Estimates for ideal, clean interfaces

Compound; Functional; Remark; Work of separation [J/m²]
TiB2(10-12) [P6/mmm] covered by ZrRh3(100) [Pm-3m]; surrogate r2SCAN+rVV10; -; 5.23
Li(110) on TiO2(100) (rutile structure); surrogate r2SCAN+rVV10; this method failed a lab check: a work of adhesion's change between two substrates; 1.81
BaMgF4(010) [Cmc2_1] covered by ScPt(111) [Pm-3m]; surrogate r2SCAN+rVV10; this method failed a lab check: work of separation; 0.99
Na2Se(111) [Fm-3m] covered by Rb2O(111) [Fm-3m]; surrogate r2SCAN+rVV10; -; 0.7
Ir(001) on MoC(10−10) (tungsten carbide structure); surrogate r2SCAN+rVV10; this method has passed no lab check, and failed one on pairs that react; 5.35
Na(110) [Im-3m] covered by ScPd3(111) [Pm-3m]; surrogate r2SCAN+rVV10; -; 1.53
I4/m Ti5Se4(100) on Pm-3m LuPd(100); surrogate r2SCAN+rVV10; -; 1.54
Fd-3m SrPd2(111) on Fm-3m DyH2(111); surrogate r2SCAN+rVV10; -; 1.54
YMg(100) [Pm-3m] covered by Ta2Si(101) [I4/mcm]; surrogate r2SCAN+rVV10; -; 2.96
Ni3Sn4(100) [C2/m] covered by Ni3S2(10-11) [R32]; surrogate r2SCAN+rVV10; -; 2.14
ZnSnAs2(100) [I-42d] covered by SrHg(100) [Pm-3m]; surrogate r2SCAN+rVV10; this method failed a lab check: work of separation; 1.71
BaAg2(011) [Imma] covered by Co2FeAl(110) [Fm-3m]; surrogate r2SCAN+rVV10; -; 1.91
Al(001) on Al-ended Ti2AlC(0001) (211 MAX structure); surrogate r2SCAN+rVV10; this method has passed no lab check, and failed one on pairs that react; 2.19
Al(001) on CaO(001) (rock salt structure); surrogate r2SCAN+rVV10; this method failed a lab check: a work of adhesion's change between two substrates; 0.8
P63/mmc Co(0001) on Cmcm VB(010); surrogate r2SCAN+rVV10; -; 6.04
Fd-3m YRh2(111) on P-3m1 La2O2S(0001); surrogate r2SCAN+rVV10; this method failed a lab check: work of separation; 1.58
P6/mmm BaAg5(10-10) on Pnma SrNbO3(010); surrogate r2SCAN+rVV10; -; 1.2
F-43m GaAs(110) on Fm-3m SrPo(100); surrogate r2SCAN+rVV10; -; 0.34
Ni2B(112) (CuAl2 structure)–Ga(010) interface; surrogate r2SCAN+rVV10; this method has passed no lab check, and failed one on pairs that react; 3.22
MgNb2O6(110) [Pbcn] covered by Ni2Ge(001) [Pnma]; surrogate r2SCAN+rVV10; this method failed a lab check: work of separation; 1.36
PrOBr(001) [P4/nmm] covered by YPt3(111) [Pm-3m]; surrogate r2SCAN+rVV10; this method failed a lab check: work of separation; 0.56
TaN(10-10) [P-6m2] covered by TiAl3(101) [I4/mmm]; surrogate r2SCAN+rVV10; -; 2.72
Rb2Se(110) [Fm-3m] covered by TaN(10-10) [P-62m]; surrogate r2SCAN+rVV10; this method failed a lab check: work of separation; 1.38
GaSe(0001) [P6_3/mmc] covered by LaMg3(100) [Fm-3m]; surrogate r2SCAN+rVV10; this method failed a lab check: work of separation; 0.6